# Estimates from a network trained on simulations (not simulated directly)

We ran ML-r²SCAN on Na2S2O7 in C2/c, monoclinic and found that its high-frequency dielectric constant ε_∞ is 2.2. We ran ML-r²SCAN on Mg4NbRh4Ga in Amm2, orthorhombic and found that its ρ(300 K) is 24 uOhm cm. We ran ML-r2SCAN+rVV10 with HSE06 band edges on tetragonal Na4OI2(001) on a monoclinic Bi2In4S9(100) substrate and found that its valence-band edge of Na4OI2 above that of Bi2In4S9 is 1.3 eV. We ran ML-HSE06 on the (001) KPr2NbSi7OsO22 surface in P2_1/c, monoclinic (from the bulk band edges) (remark: 4f levels left out) and found that its VBM depth below vacuum is 6.8 eV. We ran ML-r2SCAN+rVV10 on 1L-WSSe (S side down)/Sn(100) and found that its unrelaxed work of separation W_sep is 0.4 J/m2. When Li2MoO4 in C2, monoclinic is calculated with ML-r2SCAN+U, the estimated VBM–CBM gap is 4.0 eV. When the (311) surface of ReCrMn4W6B6 in Pmm2 is calculated with ML-r²SCAN, the γ_surf is 3.2 J/m2. We ran ML-r²SCAN on ScAgAuZn in F-43m, cubic and found that its bulk modulus B_0 is 111 GPa.